Rough figures, taken from calculations and perturbed at random.

Applied to the V_Y–N_O complex in cubic O₃Y₂, approximate HSE06 gives the trap level E_t − E_v (+4/+2) as about 0.95 eV.
The predicted acceptor ionization energy (0/-1) for the Mg_Si–Al_Si complex in 4H-CSi, using approximate HSE06, is 0.30 eV.
Within the approximate HSE06 approximation, the trap level E_t − E_v (+1/0) for Ti on Mg's site next to a vacancy of O in MgO (Fm-3m) takes the value about 4.88 eV.
Estimated trap level E_t − E_v (+1/0) for the Sr_La–Ca_La complex in rhombohedral perovskite AlLaO₃ (approximate PBE0): about 1.0 eV.
For the P_C–O_C complex in C (No. 227), the trap level E_t − E_v (+2/+1) expected from approximate HSE06 is about 0.68 eV.
Here the trap level E_t − E_v (+1/0) for La on Hf's site next to W on Hf's site in HfZrO4 (Pc, an ordered alloy) is given by approximate HSE06 as 2.83 eV.
Based on approximate HSE06, the trap level E_t − E_v (+2/+1) for the V_F–V_F complex in CaF₂ (No. 225) is estimated at about 6.61 eV.
The trap level E_t − E_v (+2/+1) obtained with approximate HSE06 for the Si_Zn–Ag_Zn complex in OZn is 0.4 eV.
Here the trap level E_t − E_v (+2/+1) for the Fᵢ–S_O complex in baddeleyite-type HfO₂ (remark: S_O–F_i can rearrange into a lower defect) is given by approximate PBE0 as about 2.0 eV.
With the approximate PBE0 functional, the trap level E_t − E_v (+1/0) for F on O's site next to Mg on Al's site in rhombohedral LaAlO3 (R-3c) works out to 0.3 eV.
We consider the Hᵢ–Al_La complex in hexagonal La₂O₃, for which the approximate HSE06 trap level E_t − E_v (+1/-1) is about 3.69 eV.
The entry for Be on Ga's site next to C on O's site in beta-Ga2O3 (C2/m) records the approximate PBE0 trap level E_t − E_v (+1/-1) as 3.65 eV.
If you need the acceptor ionization energy (0/-1) for Mg on Al's site next to Mg on Al's site in theta-Al2O3 (C2/m), approximate PBE0 gives about 0.94 eV.
Approximate PBE0 trap level E_t − E_v (+2/+1) for Al on Si's site next to Al on Si's site in HfSiO4 (I41/amd) (remark: the host may rearrange around Al_Si–Al_Si(+2); the host may rearrange around Al_Si–Al_Si(+1)): about 0.17 eV.
If you need the trap level E_t − E_v (-1/-2) for the N_O–Mg_Al complex in theta-Al₂O₃ (No. 12), approximate HSE06 gives about 3.42 eV.
